Estimated by a model fitted to DFT

Task: estimate the ML-predicted r²SCAN+rVV10 result for orthorhombic Pd2B(101)/tetragonal MoO2(101).
Answer: work of separation 2.14 J/m²

Q: What does ML-predicted r²SCAN+rVV10 give for fcc Cu(111)/tetragonal Sr4P2O(101) (remark: this method failed a lab check: work of separation)?
A: The work of separation is 1.47 J/m².

Q: What does ML-predicted r²SCAN+rVV10 give for cubic YSe(100)/rutile IrO2(110)?
A: The work of separation is 3.48 J/m².

Q: What does ML-predicted r²SCAN+rVV10 give for SiC(100) (F-43m)/cubic NaBr(100)?
A: The work of separation is 1.07 J/m².